PdNi deposited on a-Al2O3 was studied in ML-r2SCAN (remark: a learned potential made the glass; this method failed a lab check), where its EWF equals 4.78 eV.
Ca2NiSb2 (C2/m) was studied in ML-r2SCAN+rVV10, where its estimated band gap equals 0.00 eV.
N6Ti3W (Cmc21) was studied in ML-r2SCAN, where its static dielectric constant ε0 equals 45.1.
Within ML-r2SCAN, a-Si0.85Ta0.15O1.171N0.603 (remark: a learned potential made the glass) is found to have an estimated E_gap (incl. tail states) of 2.40 eV.
Within ML-r2SCAN+rVV10, Ca4Ga (Cmmm) is found to have a ħω_p of 2.94 eV.
V5C2 (P-1) was studied in ML-r2SCAN, where its formation energy equals -0.45 eV per atom.
Sr2Mg2Zr7Bi4O24 (P1) was studied in ML-r2SCAN, where its average electron effective mass equals 1.11 mₑ.
amorphous 35.7Al2O3·57.1SiO2·7.1Ta2O5 was studied in ML-r2SCAN (remark: a learned potential made the glass), where its formation energy per atom (ΔEf) equals -3.00 eV per atom.
Within ML-r2SCAN, Cr2La3Se (C2/m) is found to have a bulk elastic modulus of 40.6 GPa.
Within ML-r2SCAN, Cd2MgPd (F-43m) (remark: without LO-TO splitting) is found to have an ω_max(Γ) of 219 1/cm.
Within ML-r2SCAN, Ir4SnY8 (R-3m) is found to have an estimated band gap of 0.00 eV.
The (0001) surface of AgBiS2 (R-3m) (from the bulk band edges) was studied in ML-HSE06, where its IP equals 4.90 eV.